Calculated results with some random noise added

Crystal, Space group, Case, Functional, Remark, Result
C, Fd-3m, Sn_C-H_i pair, approximate HSE06, -, transition level above valence band (0/-1) 3.08 eV
α-Al2O3, -, Cu on interstitial sites with charge +1, approximate r2SCAN, -, migration barrier (within the (0 0 1) plane) 2.15 eV
TiO2, P42/mnm, "Br_int in charge state +1, rutile", approximate r2SCAN, -, hopping barrier for long-range diffusion (in all three dimensions) 0.89 eV
β-Ga2O3, -, Li_Ga-H_i pair, approximate HSE06, the host may rearrange around Li_Ga–H_i(+2), stabilization energy of the pair in Li_Ga(+1) + H_i(+1) → Li_Ga–H_i(+2) 0.52 eV
zinc-blende InP, F-43m, O on P's site next to O on P's site, approximate HSE06, -, binding energy for all-neutral constituents 1.24 eV
rhombohedral perovskite LaAlO3, -, substitutional fluorine on the oxygen sublattice next to nitrogen on the oxygen site, approximate HSE06, -, binding energy (positive if they attract) (F_O(+1) + N_O(+4) → F_O–N_O(+5)) -0.24 eV
zinc-blende GaSb, -, complex of Si occupying one Sb site and the Ga vacancy at nearest-neighbour separation, approximate HSE06, Si_Sb–v_Ga can rearrange into a lower defect, association energy for Si_Sb(-1) + v_Ga(-2) → Si_Sb–v_Ga(-3) -0.16 eV
zircon-type ZrSiO4, -, H_i defect as a nearest neighbour of a single Al atom replacing Si, approximate HSE06, -, binding energy (positive if they attract) (Al_Si(-1) + H_i(-1) → Al_Si–H_i(-2)) -0.16 eV